Neural-network predictions for possibly hypothetical materials:

Task: estimate the ML-r²SCAN result for Fr$_{3}$KN$_{6}$Re$_{2}$ (Cmc2$_{1}$).
Answer: r2SCAN electronic dielectric constant 4.37

Q: What does ML-r²SCAN+U and HSE06 give for Bi$_{2}$CoO$_{6}$Pt (P2$_{1}$/c)?
A: The high-frequency dielectric constant is 6.90.

Q: What does ML-r²SCAN give for Al$_{2}$Bi$_{2}$S$_{8}$Te (Pbcn)?
A: The r2SCAN electronic dielectric constant is 8.0.

Task: estimate the ML-HSE06 result for Mg$_{4}$O$_{5}$S$_{5}$Sm$_{2}$ (P6$_{3}$mc).
Answer: high-frequency dielectric constant 4.25